Machine-learning estimates, not calculations

NdScO₃(001) (Pnma) with a ZnSe(110) (F4̄3m) overlayer by ML-r2SCAN+rVV10 → ideal work of separation 1.23 J/m^2
Pb(111) bonded to ZrO₂(111) (baddeleyite type) by ML-r2SCAN+rVV10 (remark: this method failed a lab check: a work of adhesion's change between two substrates) → ideal work of separation 0.43 J/m^2
Nb₂GaC(0001) (P6₃/mmc) with a TaMoN(001) (P4/nmm) overlayer by ML-r2SCAN+rVV10 → ideal work of separation 3.21 J/m^2
P6/mmm LaCu2(10-11) on Fm-3m TbTe(100) by ML-r2SCAN+rVV10 → ideal work of separation 1.29 J/m^2
CuAu(101) bonded to Ga-terminated 211 MAX-structured Ti₂GaC(0001) by ML-r2SCAN+rVV10 (remark: this method has passed no lab check, and failed one on pairs that react) → ideal work of separation 2.65 J/m^2
Ga₂Te₅(100) (I4/m) with a LaCu₂(101̄1) (P6/mmm) overlayer by ML-r2SCAN+rVV10 (remark: this method failed a lab check: work of separation) → ideal work of separation 1.73 J/m^2
RhSi(111) (P2₁3) with a LaSn₃(111) (Pm3̄m) overlayer by ML-r2SCAN+rVV10 → ideal work of separation 2.89 J/m^2
Pd(001) bonded to TaN-terminated TaN(112̄1) (ε-TaN type) by ML-r2SCAN+rVV10 (remark: this method has passed no lab check, and failed one on pairs that react) → ideal work of separation 3.78 J/m^2
Fm-3m TiN(100) on R-3m RbHoSe2(10-14) by ML-r2SCAN+rVV10 (remark: this method failed a lab check: work of separation) → ideal work of separation 0.66 J/m^2
CaWO₄(101) (I4₁/a) with a Cu₃Al(001) (Pmmn) overlayer by ML-r2SCAN+rVV10 (remark: this method failed a lab check: work of separation) → ideal work of separation 0.67 J/m^2
Sc(0001) bonded to B-type pentoxide-structured Nb₂O₅(110) by ML-r2SCAN+rVV10 (remark: this method failed a lab check: a work of adhesion's change between two substrates) → ideal work of separation 3.75 J/m^2
PtO₂(010) (Pnnm) with a MgTiO₃(011̄2) (R3̄) overlayer by ML-r2SCAN+rVV10 → ideal work of separation 1.09 J/m^2
Ba₃MgNb₂O₉(0001) (P3̄m1) with a Rh(111) (Fm3̄m) overlayer by ML-r2SCAN+rVV10 (remark: this method failed a lab check: work of separation) → ideal work of separation 1.23 J/m^2
BeO(101̄0) (P6₃mc) with a ZrMo₂(100) (Fd3̄m) overlayer by ML-r2SCAN+rVV10 (remark: this method failed a lab check: work of separation) → ideal work of separation 1.32 J/m^2
TaTe₄(100) (P4/mcc) with a Ti₅Si₄(001) (P4₁2₁2) overlayer by ML-r2SCAN+rVV10 → ideal work of separation 1.86 J/m^2
GaP(110) (F4̄3m) with a ZrMo₂(110) (Fd3̄m) overlayer by ML-r2SCAN+rVV10 (remark: this method failed a lab check: work of separation) → ideal work of separation 3.46 J/m^2